A fitted model's guesses for real and hypothetical materials (not simulated directly).

At the ML-r²SCAN level, Pt6RhPd in P4/mmm shows an elastic constant (C66) of 103 GPa. According to ML-r²SCAN, CaMnRhP2 in I-4m2, tetragonal has an elastic constant (C66) of 65 GPa. According to ML-r2SCAN+U, PuHfF7 in P21, monoclinic has an elastic constant (C66) of 33 GPa. At the ML-r²SCAN level, Pd6Pt in C2/m, monoclinic shows an elastic constant (C66) of 71 GPa. According to ML-r²SCAN, Cu4SbPd2N2 in P4/mmm, tetragonal has an elastic constant (C66) of 44 GPa. At the ML-r²SCAN level, RuTeS in P21/c shows an elastic constant (C66) of 93 GPa. According to ML-r2SCAN+rVV10, Tb10Ga2Br15 in Cmmm, orthorhombic has an elastic constant (C66) of 12 GPa. According to ML-r²SCAN, RbSiSb in P4/nmm, tetragonal has an elastic constant (C66) of 12 GPa. According to ML-r²SCAN, Y2AlAgGa4 in P1, triclinic has an elastic constant (C66) of 55 GPa. According to ML-r²SCAN, La4ZnGa in P4/mmm, tetragonal has an elastic constant (C66) of 28 GPa. At the ML-r²SCAN level, NbNi5Ag2 in I4/mmm shows an elastic constant (C66) of 93 GPa. According to ML-r²SCAN, CsNa2NiO2 in P4/mmm has an elastic constant (C66) of 20 GPa. At the ML-r2SCAN+rVV10 level, Rb2AuVS4 in Fddd, orthorhombic shows an elastic constant (C66) of 13 GPa. According to ML-r²SCAN, In2CrPtO8 in Cmmm has an elastic constant (C66) of 25 GPa. According to ML-r²SCAN, Sr2MgAg4Ta3 in P4/nmm has an elastic constant (C66) of 29 GPa. At the ML-r2SCAN+U level, K3CrF6 in Pna21, orthorhombic shows an elastic constant (C66) of 19 GPa.